Compound, Symmetry, Case, Functional, Remark, Result
trigonal Al3Zn10Co2Ni5, P3m1, (01-12) surface, ML-r2SCAN meta-GGA, -, surface energy 1.5 J/m²
amorphous Co29Mo29Al27Fe15, -, -, ML-r2SCAN meta-GGA, a learned potential made the glass; the modulus is about 15% above a fully relaxed glass's, Young's modulus 157 GPa
K2S3(010) with an AlInN2(110) [wurtzite (10-10)] overlayer, -, -, ML-r2SCAN+rVV10 with HSE06 band edges, -, valence offset (film less substrate) -0.2 eV
Hf3As, P42/n, (231) surface, ML-r2SCAN+rVV10, -, surface energy 2.2 J/m²
rhombohedral HgCdTeSe, R3m, Cd-site Nd (Nd_{Cd}), ML-HSE06 hybrid DFT, further charges may be stable; 4f levels left out, transition level above valence band (+1/0) 0.4 eV
monolayer BiOBr on Ti(0001), -, -, ML-r2SCAN+rVV10 with HSE06 band edges, this method failed a lab check, electron barrier -0.3 eV
Ga(SO4)F, C2/c, -, ML-HSE06 hybrid DFT, -, electronic permittivity 2.6
"melt-quenched amorphous silicon lanthanum magnesium oxide (La/(Si+La+Mg) = 0.45, Mg/(Si+La+Mg) = 0.04)", -, -, ML-r2SCAN meta-GGA, a learned potential made the glass, static dielectric constant 13
sulfur in iridium at 500 K, -, -, ML-r2SCAN meta-GGA, -, free energy of segregation to grain boundaries -1.9 eV
orthorhombic Ru3Co2Si5, P2_12_12_1, (010) surface, ML-RPBE, -, adsorption energy of N by RPBE 0.2 eV
ZnGa2GeN4, Pmc21, -, ML-r2SCAN meta-GGA, -, electronic permittivity by r2SCAN 5.5
monoclinic Sr3CrO6, P2_1/m, -, ML-r2SCAN+U, -, bulk modulus 60 GPa